# Learned estimates of DFT results for known or invented materials

ML-DFT (r2SCAN) run on Mg16O32Si7Th (P-43m), 300 K finished: isotopically pure lattice thermal conductivity = 7.4 W/(m K)
an ML model of the study of a defect (r2SCAN, against HSE06's band edges) run on Be2CN4Si (Pc), hydrogen interstitial (remark: further charges may be stable) finished: defect's formation energy in mid-gap, under the growth that favours it = 2.76 eV
ML-DFT (r2SCAN) run on HfMn4Mo (F-43m) finished: energy of formation = 0.01 eV/atom
ML-DFT (r2SCAN) run on Ag6Ga8Ge4Pd3Zn6 (P3m1) finished: energy of formation = -0.09 eV/atom